Surrogate-model predictions for possibly hypothetical materials:

Calculations on a film of Mo3Ca on amorphous SiO2 with ML-r²SCAN (remark: a learned potential made the glass) yield a unrelaxed work of separation of 2.26 J/m².
With ML-r²SCAN, we obtain for a film of Bi3Ga on amorphous HfO2 (remark: a learned potential made the glass) a unrelaxed work of separation of 0.38 J/m².
Calculations on a film of largely disordered MnAl on amorphous ZrO2 with ML-r²SCAN (remark: a learned potential made the glass) yield a unrelaxed work of separation of 2.49 J/m².
Calculations on a film of HfCa on amorphous Al2O3 with ML-r²SCAN (remark: a learned potential made the glass) yield a unrelaxed work of separation of 2.76 J/m².